ML-r2SCAN+rVV10 with HSE06 band edges gives RbLaSe2 (0001) covered by NaI (100) a valence band discontinuity ΔEv (positive if higher in NaI) of -3.25 eV.

ML-r2SCAN+rVV10 with HSE06 band edges gives Fd-3m ZnGa2O4(110) on P42/nmc HfO2(001), fit 2 a valence band discontinuity ΔEv (positive if higher in ZnGa2O4) of 0.29 eV.

ML-r2SCAN+rVV10 with HSE06 band edges gives Pb2O3 (100) covered by Mg3Sb2 (0001) a valence band discontinuity ΔEv (positive if higher in Mg3Sb2) of 1.66 eV.

ML-r2SCAN+rVV10 with HSE06 band edges gives BaTe (100) covered by SiO2 (101) (P41212) a valence band discontinuity ΔEv (positive if higher in SiO2) of -3.54 eV.